Surrogate-model predictions

{"formula": "Pt2Si(100)/HfGe2(010) interface", "xc": "ML-predicted r2SCAN+rVV10", "work of separation [J/m²]": 2.88}
{"formula": "NbC(100)/RbSmSe2(10-14) interface", "xc": "ML-predicted r2SCAN+rVV10", "remark": "this method failed a lab check: work of separation", "work of separation [J/m²]": 0.74}
{"formula": "MgPd(110)/AgAlTe2(101) interface", "xc": "ML-predicted r2SCAN+rVV10", "remark": "this method failed a lab check: work of separation", "work of separation [J/m²]": 1.21}
{"formula": "P21/m ZrTe3(001) on Pm-3m KZnF3(110)", "xc": "ML-predicted r2SCAN+rVV10", "remark": "this method failed a lab check: work of separation", "work of separation [J/m²]": 0.3}
{"formula": "NiGe(101)/ZrGe(001) interface", "xc": "ML-predicted r2SCAN+rVV10", "work of separation [J/m²]": 2.65}
{"formula": "CoAl(110)/Ag2GeS3(100) interface", "xc": "ML-predicted r2SCAN+rVV10", "remark": "this method failed a lab check: work of separation", "work of separation [J/m²]": 1.58}
{"formula": "LiZn(111)/BeSe(110) interface", "xc": "ML-predicted r2SCAN+rVV10", "remark": "this method failed a lab check: work of separation", "work of separation [J/m²]": 0.65}
{"formula": "PdCu3(110)/Cs(100) interface", "xc": "ML-predicted r2SCAN+rVV10", "work of separation [J/m²]": 1.13}
{"formula": "AlTi4N3(0001)/MgSiN2(010) interface", "xc": "ML-predicted r2SCAN+rVV10", "remark": "this method failed a lab check: work of separation", "work of separation [J/m²]": 3.02}
{"formula": "Cu(111)/PtAl(111) interface", "xc": "ML-predicted r2SCAN+rVV10", "work of separation [J/m²]": 3.29}
{"formula": "Ti6Ge5(010)/TlBiS2(10-11) interface", "xc": "ML-predicted r2SCAN+rVV10", "remark": "this method failed a lab check: work of separation", "work of separation [J/m²]": 1.33}
{"formula": "TaIr3(100)/TaAs2(20-1) interface", "xc": "ML-predicted r2SCAN+rVV10", "work of separation [J/m²]": 3.67}
{"formula": "YB12(100)/HfSi(210) interface", "xc": "ML-predicted r2SCAN+rVV10", "work of separation [J/m²]": 3.45}
{"formula": "I4/mcm Ta2Ni(101) on I41/amd Sn(110)", "xc": "ML-predicted r2SCAN+rVV10", "work of separation [J/m²]": 3.14}
{"formula": "Mg(0001)/Ta(111) interface", "xc": "ML-predicted r2SCAN+rVV10", "work of separation [J/m²]": 2.55}
{"formula": "Co2MnAl(100)/Zr(0001) interface", "xc": "ML-predicted r2SCAN+rVV10", "work of separation [J/m²]": 4.46}